Learned estimates of DFT results for known or invented materials (not first-principles results)

Calculations on cubic Rh2CoS4 [Fd-3m, No. 227] with ML-r²SCAN yield an orientation-averaged linear expansion coefficient α(300 K) of 6.8 10⁻⁶/K.

With ML-r2SCAN, quasi-harmonic to first order, we obtain for Ba2TaOS3 [Amm2] an α_V/3 at 300 K (r2SCAN) of 11.8 10⁻⁶/K.

With ML-r2SCAN, quasi-harmonic to first order, we obtain for orthorhombic Fe2BeO4 [Pnma, No. 62] an α_V/3 at 300 K (r2SCAN) of 7.3 10⁻⁶/K.

Calculations on Fe5CoGeP2 [Pm] with ML-r2SCAN, quasi-harmonic to first order yield an α_V/3 at 300 K (r2SCAN) of 13.5 10⁻⁶/K.